Estimated by a model fitted to DFT

Calculations on I4/mcm Ni2B(101) on P63/mmc Be(10-10) with estimated r²SCAN+rVV10 yield a work of separation (WoS) of 4.3 J/m^2. With estimated r²SCAN+rVV10, we obtain for P63/mmc V2AlC(10-10) on Pm-3m YbHg(110) a work of separation (WoS) of 1.9 J/m^2.